Surrogate-model predictions

With estimated HSE06, we obtain for the Ag_Hf-Na_Hf pair in monoclinic HfO2 (remark: shallow levels aren't counted) a depth of the -2/-3 level below the CBM of 3.79 eV.

With ML-estimated HSE06, we obtain for a nearest-neighbor pair of interstitial Ga and Ge on the Ga site in wurtzite GaN (remark: shallow levels aren't counted) a +4/+2 transition level relative to the CBM (downward) of 1.85 eV.

Calculations on Cd on Ga's site next to interstitial Be in beta-Ga2O3 with ML-HSE06 (remark: shallow levels aren't counted) yield a depth of the +2/+1 level below the CBM of 3.99 eV.

With ML-estimated HSE06, we obtain for the Si_N-Li_i complex in β-Si3N4 (remark: shallow levels aren't counted) a CBM-referenced depth of ε(+2/0) of 3.38 eV.